crystal & space group & functional & ΔE_f [eV/atom] \\
\hline
V6Ca4Ra6O25 & #147 & ML-DFT-r2SCAN & -3.08 \\
B3PO6 & #9 & ML-DFT-r2SCAN & -2.28 \\
VCu2TlO5 & #99 & ML-r2SCAN+U & -1.39 \\
ScFeVZn & F-43m & ML-DFT-r2SCAN & -0.04 \\